trigonal Ta$_2$C(0001) on a cubic Cu(111) substrate, fit 3 by ML-r²SCAN+rVV10 (remark: this method failed a lab check) -> work of separation 4.5 J/m²
GaSe(0001) (P6$_3$/mmc) deposited on tetragonal SnO$_2$(100), fit 3 by ML-r²SCAN+rVV10 with HSE06 band edges -> valence offset (film less substrate) 3.2 eV
film of WB$_2$ on CdZnTe$_2$(001) by ML-r2SCAN -> interface energy 1.8 J/m²
Sn$_2$Pt (#180) by ML-r2SCAN -> resistivity at 300 K 24 μΩ cm
amorphous N51Ge7Te42 by ML-r2SCAN (remark: a learned potential made the glass) -> static dielectric constant 21
AgCd2GaS4 (Pmn21), Ga vacancy, in the growth that favours it most by ML-r²SCAN with HSE06 band edges (remark: further charges may be stable) -> formation energy with Fermi level in mid gap 2.5 eV
Y$_3$IrO$_7$ (#20), (501)-oriented surface by ML-r2SCAN -> ionization potential 5.1 eV
amorphous 45.5MgO–40.9SiO$_2$–13.6Al$_2$O$_3$ (mol%) by ML-r²SCAN with HSE06's shift (remark: a learned potential made the glass; this method failed a lab check) -> estimated Tauc gap 5.7 eV